Estimates for ideal, clean interfaces

When R-3m PdCoO2(01-15) on Pm-3m BaMoO3(110) is calculated with ML-predicted r2SCAN+rVV10, the work of separation is 1.5 J/m².
When Fm-3m Ni(100) on Pm-3m CuAu3(110) is calculated with ML-predicted r2SCAN+rVV10, the work of separation is 3.4 J/m².
We ran ML-predicted r2SCAN+rVV10 on a film of Sc(0001) on 4H-type SiC(10−10) (remark: this method failed its lab check) and found that its work of separation is 4.1 J/m².
When Li(110) deposited on δ-NbN(100) is calculated with ML-predicted r2SCAN+rVV10, the work of separation is 1.7 J/m².
When P21212 Pd7Se4(100) on R-3c Ti2O3(01-12) is calculated with ML-predicted r2SCAN+rVV10, the work of separation is 1.9 J/m².
When Ag(111) deposited on Sr3P4(010) is calculated with ML-predicted r2SCAN+rVV10 (remark: this method failed a lab check: work of separation), the work of separation is 1 J/m².
When Pm-3m CuAu3(110) on F-43m AlAs(110) is calculated with ML-predicted r2SCAN+rVV10 (remark: this method failed a lab check: work of separation), the work of separation is 1.8 J/m².
We ran ML-predicted r2SCAN+rVV10 on Os(0001) deposited on cubic C(111) (remark: this method failed a lab check: work of separation) and found that its work of separation is 5.6 J/m².
When P41212 MgAs4(100) on P2/c GdTaO4(001) is calculated with ML-predicted r2SCAN+rVV10, the work of separation is 0.6 J/m².
When BeS(110) deposited on In2O3(110) is calculated with ML-predicted r2SCAN+rVV10, the work of separation is 2.3 J/m².
We ran ML-predicted r2SCAN+rVV10 on Im-3m Ta(110) on I4/mcm CuAl2(101) and found that its work of separation is 3.8 J/m².
We ran ML-predicted r2SCAN+rVV10 on TaB2(10-12) deposited on LiAlSi(110) (remark: this method failed a lab check: work of separation) and found that its work of separation is 2.5 J/m².
We ran ML-predicted r2SCAN+rVV10 on Ta2GaC(0001) deposited on hexagonal La(0001) and found that its work of separation is 3.2 J/m².
We ran ML-predicted r2SCAN+rVV10 on Tc(10-11) deposited on Ac(100) and found that its work of separation is 3 J/m².
We ran ML-predicted r2SCAN+rVV10 on a film of Al(001) on Nb2C(01−12) (remark: this method has passed no lab check, and failed one on pairs that react) and found that its work of separation is 3.1 J/m².
We ran ML-predicted r2SCAN+rVV10 on Mo5Si3(100) deposited on KLaTe2(10-14) (remark: this method failed a lab check: work of separation) and found that its work of separation is 1.5 J/m².
We ran ML-predicted r2SCAN+rVV10 on tetragonal PbTiO3(100) deposited on KMgF3(110) and found that its work of separation is 1.4 J/m².
When ZnSiAs2(100) deposited on Ga2AsP(001) [zincblende (100)] is calculated with ML-predicted r2SCAN+rVV10, the work of separation is 0.8 J/m².
We ran ML-predicted r2SCAN+rVV10 on a film of CuZn(110) on TaN-ended ε-TaN-type TaN(11−21) (remark: this method has passed no lab check, and failed one on pairs that react) and found that its work of separation is 2.5 J/m².
We ran ML-predicted r2SCAN+rVV10 on NdHg(110) deposited on TaSb2(001) and found that its work of separation is 2.5 J/m².
We ran ML-predicted r2SCAN+rVV10 on MoSe2(0001) deposited on YOF(01-12) and found that its work of separation is 0.4 J/m².
We ran ML-predicted r2SCAN+rVV10 on Co2MnGa(100) deposited on Ag2F(10-10) and found that its work of separation is 2.6 J/m².
When PdGe(111) deposited on NbB(001) is calculated with ML-predicted r2SCAN+rVV10, the work of separation is 3.2 J/m².
We ran ML-predicted r2SCAN+rVV10 on Pm-3m MgAg(111) on F-43m GaAs(111)A (remark: this method failed a lab check: work of separation) and found that its work of separation is 1.6 J/m².
We ran ML-predicted r2SCAN+rVV10 on HfH2(112) deposited on NbP(103) and found that its work of separation is 2.6 J/m².
We ran ML-predicted r2SCAN+rVV10 on LuS(100) deposited on PdCoO2(0001) and found that its work of separation is 4.9 J/m².
When Sr2SnS4(100) deposited on rhombohedral LaAlO3(10-14) is calculated with ML-predicted r2SCAN+rVV10, the work of separation is 0.8 J/m².
When a film of Ca(001) on YB-ended YB2(11−21) is calculated with ML-predicted r2SCAN+rVV10 (remark: this method has passed no lab check, and failed one on pairs that react), the work of separation is 1.8 J/m².
When SrTl(111) deposited on BaMg2As2(0001) is calculated with ML-predicted r2SCAN+rVV10 (remark: this method failed a lab check: work of separation), the work of separation is 1 J/m².
We ran ML-predicted r2SCAN+rVV10 on PtTe(0001) deposited on CuBS2(110) (remark: this method failed a lab check: work of separation) and found that its work of separation is 0.4 J/m².
When cubic La(100) deposited on Ta2C(0001) is calculated with ML-predicted r2SCAN+rVV10, the work of separation is 2.9 J/m².
When AlN(0001)B deposited on B6P(0001) is calculated with ML-predicted r2SCAN+rVV10, the work of separation is 5.2 J/m².